Machine-learning estimates, not calculations

When tetragonal Ta4N5 (001) on a wurtz-stannite AgCd2GaS4 (100) substrate is calculated with surrogate r2SCAN+rVV10 (remark: this method failed a lab check: work of separation), the work of separation is 1.32 J/m².
We ran surrogate r2SCAN+rVV10 on hexagonal Nb4AlC3 (0001) on an orthorhombic BaPdS2 (110) substrate (remark: this method failed a lab check: work of separation) and found that its work of separation is 2.58 J/m².